Ba₁₅Cu₈VO₂₄ (C2) / ML-r2SCAN+U and HSE06 / ε∞: 4.27
Hf₆SiSe₁₄ (R3̄) / ML-HSE06+D3 / formation enthalpy: -1.30 eV per atom